ML estimates for materials that may not exist (not calculations).

We ran ML-r²SCAN on Nb and C on each other's sites in Zr12Mn2Nb3C11 (space group I-4) (charge: 0) and found that its antisite pair formation energy (nearby sites) is 5.77 eV.

When the C–Ca antisite pair in GaCaC3 (space group P6_3/mmc, No. 194) (charge: 0) is calculated with ML-r²SCAN, the antisite pair formation energy (nearby sites) is 7.16 eV.

When the P–Se antisite pair in Mg2P2Se6 (space group R-3, No. 148) (charge: 0) is calculated with ML-r2SCAN+rVV10, the antisite pair formation energy (nearby sites) is 3.55 eV.

When Al and Cs on each other's sites in CsRbAl2As2O7 (space group Imm2) (charge: 0) is calculated with ML-r²SCAN, the antisite pair formation energy (nearby sites) is 5.34 eV.

When the Co–Ge antisite pair in Co4Zr4Ge7 (space group I4/mmm, No. 139) (charge: 0) is calculated with ML-r²SCAN, the antisite pair formation energy (nearby sites) is 1.83 eV.

We ran ML-r2SCAN+rVV10 on the Sb–As antisite pair in Ga2SbAsSe2 (space group Pbam, No. 55) (charge: 0) and found that its antisite pair formation energy (nearby sites) is 0.14 eV.

When the B–Zr antisite pair in Sn15Al2Zr18B4 (space group Cm, No. 8) (charge: 0) is calculated with ML-r²SCAN, the antisite pair formation energy (nearby sites) is 4.53 eV.

We ran ML-r²SCAN on the Ir–Os antisite pair in IrOsO4 (space group Cmmm, No. 65) (charge: 0) and found that its antisite pair formation energy (nearby sites) is 0.03 eV.

When the Pd–Ag antisite pair in SnPdAg (space group P-62m, No. 189) (charge: 0) is calculated with ML-r²SCAN, the antisite pair formation energy (nearby sites) is 0.44 eV.

When the Te–Pt antisite pair in PtLaTe (space group C2/m, No. 12) (charge: 0) is calculated with ML-r²SCAN, the antisite pair formation energy (nearby sites) is 2.28 eV.

When the Pd–Tc antisite pair in Pd3Tc (space group P6_3/mmc, No. 194) (charge: 0) is calculated with ML-r²SCAN, the antisite pair formation energy (nearby sites) is 0.23 eV.

When the Sr–Pd antisite pair in ordered Ba0.5Sr0.5Pd5 (space group Pmmm, No. 47) (charge: 0) is calculated with ML-r²SCAN, the antisite pair formation energy (nearby sites) is 2.40 eV.

When Sn and La on each other's sites in La8Sn3BiPd15Pt5 (space group I4/mmm) (charge: 0) is calculated with ML-r²SCAN, the antisite pair formation energy (nearby sites) is 1.37 eV.

When the Pt–Se antisite pair in PtSe (space group P4_2/mmc, No. 131) (charge: 0) is calculated with ML-r²SCAN, the antisite pair formation energy (nearby sites) is 3.05 eV.

When the Ge–N antisite pair in Zn6La10Ge4N7 (space group I4/mmm, No. 139) (charge: 0) is calculated with ML-r²SCAN, the antisite pair formation energy (nearby sites) is 2.46 eV.

We ran ML-r2SCAN+U on the Ni–Po antisite pair in Hg6Ni5In2Po3O24 (space group Cmmm, No. 65) (charge: 0) and found that its antisite pair formation energy (nearby sites) is 1.26 eV.

When the B–Zr antisite pair in Zr3B4 (space group Immm, No. 71) (charge: 0) is calculated with ML-r²SCAN, the antisite pair formation energy (nearby sites) is 9.17 eV.

When the Rb–Ge antisite pair in Rb2GeTe3 (space group P-3, No. 147) (charge: 0) is calculated with ML-r2SCAN+rVV10, the antisite pair formation energy (nearby sites) is 2.59 eV.

We ran ML-r²SCAN on the Dy–Fe antisite pair in Al2Fe2DyB (space group P4/mmm, No. 123) (charge: 0) and found that its antisite pair formation energy (nearby sites) is 3.77 eV.

When the C–N antisite pair in LaC6N9 (space group Cmcm, No. 63) (charge: 0) is calculated with ML-r²SCAN, the antisite pair formation energy (nearby sites) is 1.85 eV.

We ran ML-r2SCAN+rVV10 on the Ge–Sb antisite pair in KSbGeSe3 (space group P2_1/m, No. 11) (charge: 0) and found that its antisite pair formation energy (nearby sites) is 0.48 eV.

When the W–Ni antisite pair in WNiSr2O6 (space group Fm-3m, No. 225) (charge: 0) is calculated with ML-r2SCAN+U, the antisite pair formation energy (nearby sites) is 3.89 eV.

When the Al–La antisite pair in PtRuAl2La2 (space group Amm2, No. 38) (charge: 0) is calculated with ML-r²SCAN, the antisite pair formation energy (nearby sites) is 1.95 eV.

We ran ML-r²SCAN on the Al–Te antisite pair in Al2Sc7Te2 (space group Imm2, No. 44) (charge: 0) and found that its antisite pair formation energy (nearby sites) is 0.78 eV.